Machine-learning estimates, not calculations

crystal, functional, remark, work of separation (WoS) [J/m²]
sodium arsenide (0001) (P63/mmc) on lithium chloride (100) (Fm-3m), ML-estimated r2SCAN+rVV10, -, 0.3
YZn (100) (Pm-3m) on Ca3VN3 (100) (Cmcm), ML-estimated r2SCAN+rVV10, this method failed a lab check: work of separation, 1.41
P21/m Ta2Se3(10-1) on Fm-3m PrH2(110), ML-estimated r2SCAN+rVV10, -, 1.2
P63/mmc Os(0001) on I4/mmm WSi2(001), ML-estimated r2SCAN+rVV10, -, 4.38
Fm-3m LaMg3(100) on Fd-3m YRh2(100), ML-estimated r2SCAN+rVV10, -, 3.33
diyttrium carbide (10-14) (R-3m) on PdGa (110) (P213), ML-estimated r2SCAN+rVV10, -, 2.48
ruthenium diboride (110) (Pmmn) on aluminum arsenide (110) (F-43m), ML-estimated r2SCAN+rVV10, this method failed a lab check: work of separation, 2.14
aluminum (110) (Fm-3m) on strontium orthovanadate (0001) (R-3m), ML-estimated r2SCAN+rVV10, this method failed a lab check: work of separation, 0.73
ScPt3 (110) (Pm-3m) on NbIr3 (100) (Pm-3m), ML-estimated r2SCAN+rVV10, -, 5.09
R-3m Ti8C5(01-12) on P63cm YInO3(10-10), ML-estimated r2SCAN+rVV10, this method failed a lab check: work of separation, 2.73
BiTi8O7 (010) (Cmmm) on lanthanum copper oxyselenide (102) (P4/nmm), ML-estimated r2SCAN+rVV10, this method failed a lab check: work of separation, 1.09
barium chloride (001) (Pnma) on lanthanum niobate (22-1) (C2/c), ML-estimated r2SCAN+rVV10, -, 0.91